Estimated by a model fitted to DFT

surrogate DFT-HSE06 predicts that a pair made of a silver atom occupying an yttrium lattice site and an oxygen vacancy (Ag(Y)–V(O)) in cubic yttrium oxide (remark: shallow levels aren't counted) has a transition level above valence band (-1/-2) of 4.61 eV.

ML-estimated DFT-HSE06 predicts that a pair made of a barium atom occupying a zirconium lattice site and a sulfur atom occupying an oxygen lattice site (Ba(Zr)–S(O)) in monoclinic zirconia (space group P21/c) (remark: shallow levels aren't counted) has a transition level above valence band (+4/+2) of 1.66 eV.

ML-predicted DFT-HSE06 gives a pair made of an indium atom occupying a tin lattice site and a silicon atom occupying a tin lattice site (In(Sn)–Si(Sn)) in rutile tin dioxide (space group P42/mnm) (remark: shallow levels aren't counted) a transition level above valence band (+1/0) of 0.4 eV.

estimated DFT-HSE06 predicts that Ni on Hf's site next to interstitial F in monoclinic HfO2 (space group P21/c) (remark: shallow levels aren't counted) has a transition level above valence band (+1/0) of 0.4 eV.

ML-estimated DFT-HSE06 gives Ga on B's site next to Sc on B's site in BN (space group F-43m) (remark: shallow levels aren't counted) a transition level above valence band (+1/0) of 0.09 eV.

estimated DFT-HSE06 gives a pair made of a zinc atom occupying a gallium lattice site and an iron interstitial (Zn(Ga)–Fe(i)) in hexagonal gallium nitride (remark: shallow levels aren't counted) a transition level above valence band (+1/0) of 1.54 eV.

ML-predicted DFT-HSE06 predicts that a pair made of a sulfur atom occupying an oxygen lattice site and an oxygen vacancy (S(O)–V(O)) in wurtzite beryllium oxide (remark: shallow levels aren't counted) has a transition level above valence band (0/-2) of 8.03 eV.

ML-predicted DFT-HSE06 predicts that a pair made of a silver atom occupying an indium lattice site and a zinc atom occupying a gallium lattice site (Ag(In)–Zn(Ga)) in CuAu-type In0.5Ga0.5As (chemically ordered alloy) (remark: shallow levels aren't counted) has a transition level above valence band (0/-1) of 0.11 eV.

ML-DFT-HSE06 predicts that a pair made of a boron atom occupying a scandium lattice site and a copper interstitial (B(Sc)–Cu(i)) in cubic scandium oxide (remark: shallow levels aren't counted) has a transition level above valence band (-2/-3) of 5.59 eV.

ML-estimated DFT-HSE06 predicts that a pair made of a carbon vacancy and a fluorine interstitial (V(C)–F(i)) in carbon (space group Fd-3m) (remark: shallow levels aren't counted) has a transition level above valence band (+1/0) of 0.82 eV.

ML-DFT-HSE06 predicts that a pair made of a barium atom occupying a zirconium lattice site and a titanium atom occupying a hafnium lattice site (Ba(Zr)–Ti(Hf)) in ordered Hf0.5Zr0.5O2 (space group Pc) (chemically ordered alloy) (remark: shallow levels aren't counted) has a transition level above valence band (0/-2) of 1.68 eV.

estimated DFT-HSE06 predicts that As on Zn's site next to Li on Zn's site in zinc-blende ZnSe (space group F-43m) (remark: shallow levels aren't counted) has a transition level above valence band (-1/-2) of 2.13 eV.

ML-DFT-HSE06 predicts that a pair made of an aluminum atom occupying a titanium lattice site and an iron atom occupying a titanium lattice site (Al(Ti)–Fe(Ti)) in antiferrodistortive strontium titanate (remark: shallow levels aren't counted) has a transition level above valence band (+1/0) of 0.55 eV.

ML-predicted DFT-HSE06 gives a pair made of a bromine atom occupying a nitrogen lattice site and an iron atom occupying an aluminum lattice site (Br(N)–Fe(Al)) in w-aluminum nitride (remark: shallow levels aren't counted) a transition level above valence band (+2/+1) of 1.77 eV.

ML-DFT-HSE06 predicts that a pair made of an aluminum atom occupying a cerium lattice site and a tellurium atom occupying an oxygen lattice site (Al(Ce)–Te(O)) in ceria (CeO2) (space group Fm-3m) (remark: shallow levels aren't counted) has a transition level above valence band (+3/+1) of 1.37 eV.

ML-estimated DFT-HSE06 gives a pair made of a titanium atom occupying a lanthanum lattice site and a potassium interstitial (Ti(La)–K(i)) in hexagonal lanthanum oxide (space group P-3m1) (remark: shallow levels aren't counted) a transition level above valence band (+2/+1) of 3.76 eV.

ML-estimated DFT-HSE06 predicts that a pair made of an aluminum atom occupying a silicon lattice site and a fluorine atom occupying a silicon lattice site (Al(Si)–F(Si)) in 4H-silicon carbide (remark: shallow levels aren't counted) has a transition level above valence band (+1/0) of 1.03 eV.

ML-DFT-HSE06 gives Ga on P's site next to interstitial Cu in zinc-blende InP (space group F-43m) (remark: shallow levels aren't counted) a transition level above valence band (+1/0) of 0.51 eV.

estimated DFT-HSE06 predicts that barium on the aluminum site paired with bromine on the arsenic site in AlAs (remark: shallow levels aren't counted) has a transition level above valence band (+1/-1) of 1.79 eV.

estimated DFT-HSE06 predicts that a pair made of a hydrogen interstitial and a lithium interstitial (H(i)–Li(i)) in B1 magnesium oxide (remark: shallow levels aren't counted) has a transition level above valence band (+2/0) of 4.29 eV.

surrogate DFT-HSE06 gives a pair made of a magnesium atom occupying a hafnium lattice site and a silicon vacancy (Mg(Hf)–V(Si)) in hafnium silicate (space group I41/amd) (remark: shallow levels aren't counted) a transition level above valence band (0/-2) of 1.52 eV.

estimated DFT-HSE06 predicts that a pair made of a niobium atom occupying a silicon lattice site and a selenium atom occupying a nitrogen lattice site (Nb(Si)–Se(N)) in sinoite (disilicon dinitride oxide) (remark: shallow levels aren't counted) has a transition level above valence band (+2/+1) of 2.16 eV.

ML-DFT-HSE06 gives a pair made of a germanium atom occupying a zinc lattice site and an indium vacancy (Ge(Zn)–V(In)) in IGZO (space group P2/m) (chemically ordered alloy) (remark: shallow levels aren't counted) a transition level above valence band (0/-1) of 1.03 eV.

ML-predicted DFT-HSE06 predicts that a pair made of a hafnium atom occupying a silicon lattice site and an antimony atom occupying a silicon lattice site (Hf(Si)–Sb(Si)) in alpha-quartz silica (space group P3221) (remark: shallow levels aren't counted) has a transition level above valence band (+1/-1) of 4.53 eV.